Approximate values from a learned model (not simulated directly).

interface between PtSi and AlSb (110) / ML-DFT-r2SCAN / interface energy 0.30 J/m²
interface between V3Sn and F-terminated diamond (111) / ML-DFT-r2SCAN / interface energy -3.72 J/m²
interface between Sc and InP (001) / ML-DFT-r2SCAN / interface energy -3.19 J/m²
interface between RhGe and Si (111), with segregated Pt / ML-DFT-r2SCAN / interface energy -0.12 J/m²